# Estimates from a network trained on simulations for known or invented materials

[an ML model of a dielectric-dependent hybrid with spin–orbit coupling] SrTi0.75Sn0.25O3–LaSc0.75Al0.25O3 heterointerface on K0.5Na0.5TaO3(001) (remark: this method failed a lab check): conduction band step from SrSn0.25Ti0.75O3 to LaAl0.25Sc0.75O3 = 2.62 eV
[an ML model of a dielectric-dependent hybrid with spin–orbit coupling] PbTiO3–PbSnO3 heterointerface on SrZrO3(001) (remark: this method failed a lab check): conduction band step from PbTiO3 to PbSnO3 = 0.23 eV
[an ML model of a dielectric-dependent hybrid with spin–orbit coupling] KSb0.5Ta0.5O3–SrTi0.5Sn0.5O3 heterointerface on NdScO3(001) (remark: this method failed a lab check): conduction band step from KTa0.5Sb0.5O3 to SrSn0.5Ti0.5O3 = 0.53 eV
[an ML model of a dielectric-dependent hybrid with spin–orbit coupling] SrSnO3–CaZrO3 heterointerface on PbSnO3(001) (remark: this method failed a lab check): conduction band step from SrSnO3 to CaZrO3 = 2.08 eV
[an ML model of a dielectric-dependent hybrid with spin–orbit coupling] K0.5Ag0.5Ta0.75Nb0.25O3–SrSnO3 heterointerface on SrSnO3(001) (remark: this method failed a lab check): conduction band step from K0.5Ag0.5Ta0.75Nb0.25O3 to SrSnO3 = 0.26 eV
[an ML model of a dielectric-dependent hybrid with spin–orbit coupling] KTaO3–SrHf0.5Zr0.5O3 heterointerface on SrTiO3(001) (remark: this method failed a lab check): conduction band step from KTaO3 to SrZr0.5Hf0.5O3 = 2.18 eV
[an ML model of a dielectric-dependent hybrid with spin–orbit coupling] β-Al1.5In0.5O3/β-Al0.75In0.25GaO3 on β-Ga2O3(001) (remark: this method failed a lab check): conduction band step from β-Al1.5In0.5O3 to β-Al0.75In0.25GaO3 = -0.36 eV
[an ML model of a dielectric-dependent hybrid with spin–orbit coupling] BaTi0.75Hf0.25O3–Ba0.5Sr0.5Hf0.25Ti0.75O3 heterointerface on SrTiO3(001) (remark: this method failed a lab check): conduction band step from BaHf0.25Ti0.75O3 to Ba0.5Sr0.5Hf0.25Ti0.75O3 = 0.08 eV
[an ML model of a dielectric-dependent hybrid with spin–orbit coupling] CaTiO3–KNbO3 heterointerface on LaAlO3(001) (remark: this method failed a lab check): conduction band step from CaTiO3 to KNbO3 = -0.99 eV
[an ML model of a dielectric-dependent hybrid with spin–orbit coupling] β-Al1.25Ga0.75O3/β-Al1.5In0.25Ga0.25O3 on β-Al0.75Ga1.25O3(−201) (remark: this method failed a lab check): conduction band step from β-Al1.25Ga0.75O3 to β-Al1.5In0.25Ga0.25O3 = -0.07 eV
[an ML model of a dielectric-dependent hybrid with spin–orbit coupling] PbSnO3–Sr0.5Ba0.5ZrO3 heterointerface on Ca0.5Pb0.5HfO3(001) (remark: this method failed a lab check): conduction band step from PbSnO3 to Ba0.5Sr0.5ZrO3 = 1.55 eV
[an ML model of a dielectric-dependent hybrid with spin–orbit coupling] β-Al0.5In0.25Ga1.25O3–β-In0.5Al1.5O3 heterointerface on β-Al0.5Ga1.5O3(010) (remark: this method failed a lab check): conduction band step from β-Al0.5In0.25Ga1.25O3 to β-Al1.5In0.5O3 = 0.57 eV
[an ML model of a dielectric-dependent hybrid with spin–orbit coupling] LaScO3–La0.5Y0.5Al0.75Sc0.25O3 heterointerface on K0.5Ag0.5NbO3(001) (remark: this method failed a lab check): conduction band step from LaScO3 to La0.5Y0.5Al0.75Sc0.25O3 = 0.42 eV
[an ML model of a dielectric-dependent hybrid with spin–orbit coupling] LaAlO3–Pb0.5Ba0.5TiO3 heterointerface on LaAlO3(001) (remark: this method failed a lab check): conduction band step from LaAlO3 to Ba0.5Pb0.5TiO3 = -2.10 eV
[an ML model of a dielectric-dependent hybrid with spin–orbit coupling] β-Al0.5In0.25Ga1.25O3–β-Al1.5In0.25Ga0.25O3 heterointerface on β-Al0.5Ga1.5O3(010) (remark: this method failed a lab check): conduction band step from β-Al0.5In0.25Ga1.25O3 to β-Al1.5In0.25Ga0.25O3 = 0.76 eV
[an ML model of a dielectric-dependent hybrid with spin–orbit coupling] LaY0.5Al0.5O3–Ag0.5K0.5NbO3 heterointerface on LSAT(001) (remark: this method failed a lab check): conduction band step from LaAl0.5Y0.5O3 to K0.5Ag0.5NbO3 = -3.74 eV
[an ML model of a dielectric-dependent hybrid with spin–orbit coupling] β-Ga1.75In0.25O3–β-Al1.25In0.25Ga0.5O3 heterointerface on β-Ga2O3(−201) (remark: this method failed a lab check): conduction band step from β-In0.25Ga1.75O3 to β-Al1.25In0.25Ga0.5O3 = 0.80 eV
[an ML model of a dielectric-dependent hybrid with spin–orbit coupling] SrTi0.5Hf0.5O3–PbTiO3 heterointerface on BiAl0.25Sc0.75O3(001) (remark: this method failed a lab check): conduction band step from SrHf0.5Ti0.5O3 to PbTiO3 = -1.02 eV
[an ML model of a dielectric-dependent hybrid with spin–orbit coupling] β-AlGaS3–β-Ga0.75Al1.25O3 heterointerface on β-Ga2O3(010) (remark: this method failed a lab check): conduction band step from β-AlGaS3 to β-Al1.25Ga0.75O3 = 0.72 eV
[an ML model of a dielectric-dependent hybrid with spin–orbit coupling] Sr0.5Pb0.5Zr0.75Hf0.25O3–LaGaO3 heterointerface on KTaO3(001) (remark: this method failed a lab check): conduction band step from Sr0.5Pb0.5Zr0.75Hf0.25O3 to LaGaO3 = 0.69 eV
[an ML model of a dielectric-dependent hybrid with spin–orbit coupling] SrHfO3–Ca0.5Sr0.5ZrO3 heterointerface on BaTiO3(001) (remark: this method failed a lab check): conduction band step from SrHfO3 to Sr0.5Ca0.5ZrO3 = -0.37 eV
[an ML model of a dielectric-dependent hybrid with spin–orbit coupling] PbTi0.25Zr0.75O3–PbSnO3 heterointerface on KTaO3(001) (remark: this method failed a lab check): conduction band step from PbZr0.75Ti0.25O3 to PbSnO3 = -0.40 eV
[an ML model of a dielectric-dependent hybrid with spin–orbit coupling] KTaO3–BaSnO3 heterointerface on PbSn0.5Ti0.5O3(001) (remark: this method failed a lab check): conduction band step from KTaO3 to BaSnO3 = -0.56 eV
[an ML model of a dielectric-dependent hybrid with spin–orbit coupling] β-Ga1.5In0.5O3–β-Ga1.75Al0.25O3 heterointerface on β-AlIn0.5Ga0.5O3(010) (remark: this method failed a lab check): conduction band step from β-In0.5Ga1.5O3 to β-Al0.25Ga1.75O3 = 0.65 eV